formula; space group; theory; optical dielectric constant
monoclinic Na4NiRuO6; C2; ML-HSE06, on the structure from r2SCAN+U; 4.8
monoclinic CaTi(NbO4)2; C2/c; ML-DFT-r2SCAN; 4.9